# Values estimated by a neural network for materials that may not exist

With ML-DFT-r2SCAN, we obtain for Ga4Pu (Imma) a resistivity at 300 K of 76 μΩ cm.

With ML-DFT-PBEsol, we obtain for AlGaGe (P4/nmm) a resistivity at 300 K of 12.5 μΩ cm.

Calculations on Ga12V24ScP2 (Cm) with ML-DFT-r2SCAN yield a resistivity at 300 K of 175 μΩ cm.

Calculations on Nb3SnS6 (P6_322) with ML-PBEsol+SOC yield a resistivity at 300 K of 55 μΩ cm.